This document contains no calculations or measurements, only machine-learned estimates of what each named method would give. Some random noise has been added.

For aluminum at a site normally held by Si at the interface of ErSi on Si(110) (remark: an idealized interface), the interfacial segregation energy at the ML-DFT (r2SCAN) level of theory is -0.5 eV.
As for an interstitial zirconium atom at the Ni₂Ge (Co2Si type)/Ge(110) interface (remark: an idealized interface), the segregation energy (minimum dopant energy over interface sites minus its energy within the semiconductor) with ML-DFT (r2SCAN) comes out at -2.94 eV.
If you need the association energy for neutral pair from neutral constituents (positive = bound) for a pair made of substitutional Cu and a Ni interstitial in diamond cubic elemental silicon, ML-hybrid DFT (HSE06) gives 1.7 eV.
The ML-DFT (r2SCAN) relaxed separation energy per unit area for BaWO₄(001) coated with Tl(0001), with 4.8e14 sulfur atoms per square centimetre at the boundary (remark: not checked against measurements) is 0.2 J/m².
Result for a single selenium atom replacing Si at the boundary between Si(001) and a film of Er₂Pt (remark: an idealized interface), ML-DFT (r2SCAN) level, dopant segregation energy (best interface site relative to the semiconductor interior, negative if the interface is preferred): -3.7 eV.
